These calculated values have been blurred a little, so none is exact.

Next is hexagonal AlN (10-10) contacted by orthorhombic V₆Si₅ (010) (remark: this method failed a lab check: a barrier's change between two metals on one substrate), where approximate r2SCAN+rVV10 with HSE06 band edges puts the n-type barrier height at 2.74 eV.
Next is Pm-3m ScPd3(110) on P63/mmc K3Sb(10-10) (remark: this method failed a lab check: a barrier's change between two metals on one substrate), where approximate r2SCAN+rVV10 with HSE06 band edges puts the n-type barrier height at about -0.2 eV.
With approximate r2SCAN+rVV10 with HSE06 band edges, the n-type barrier height for CuZn (110)/monolayer TiS₃ (remark: this method failed a lab check: a barrier's change between two contacts, against spectra) is 0.5 eV.
For tetragonal MnO₂ (100) contacted by tetragonal Ni₃P (100) (remark: this method failed a lab check: a barrier's change between two metals on one substrate), the approximate r2SCAN+rVV10 with HSE06 band edges n-type barrier height is 0.25 eV.
We report the approximate r2SCAN+rVV10 with HSE06 band edges n-type barrier height for cubic CdS (100) contacted by cubic YSe (100) (remark: this method failed a lab check: a barrier's change between two metals on one substrate) as about -0.46 eV.
Estimated n-type barrier height for a film of TiNi₃ on F-terminated diamond (111) (remark: this method failed its lab check) (approximate r2SCAN with HSE06 band edges): 1.5 eV.
Next is Sm on AlN(000-1) (remark: this method failed its lab check; 4f levels left out), where approximate r2SCAN with HSE06 band edges puts the n-type barrier height at 2.43 eV.
Approximate r2SCAN with HSE06 band edges predicts the n-type barrier height for MgRh on In2AsP(001) (remark: this method failed its lab check) to be 0.4 eV.
Question: For a film of Sr on Si (100), what is the n-type barrier height in approximate r2SCAN with HSE06 band edges? Answer: about 0.26 eV.
In the approximate r2SCAN+rVV10 with HSE06 band edges description of orthorhombic FeAs₂ (010) contacted by hexagonal LaCu₂ (10-11) (remark: this method failed a lab check: a barrier's change between two metals on one substrate), the n-type barrier height is 0.73 eV.
Using approximate r2SCAN with HSE06 band edges, we find that the n-type barrier height for a film of CaSi on Si (100), with segregated S (remark: this method failed its lab check) is 0.74 eV.
Approximate r2SCAN with hybrid band edges CBO (Sc₀.₈Ta₀.₂O₁.₂₄N₀.₃₁ minus Si₃Ge) for the Si₃Ge–a-Sc₀.₈Ta₀.₂O₁.₂₄N₀.₃₁ interface (remark: a learned potential made the glass; this method failed its lab check): 1.75 eV.
The approximate r2SCAN with HSE06 band edges number for the n-type barrier height of a film of Er₅Ga₃ on GaN (0001) (remark: this method failed its lab check; 4f levels left out) is 0.2 eV.
At the approximate r2SCAN+rVV10 with HSE06 band edges level, the n-type barrier height for Pm-3m PdCu3(100) on C2/c YNbO4(010) (remark: this method failed a lab check: a barrier's change between two metals on one substrate) is about 0.9 eV.
The approximate r2SCAN with HSE06 band edges prediction for the n-type barrier height of a film of Mo on AlAs (001) (remark: this method failed a lab check: a barrier's change between two contacts on one III–V crystal; this method failed a lab check: a barrier's change between two nitrides or other such compounds on Si or Ge) is about 0.7 eV.
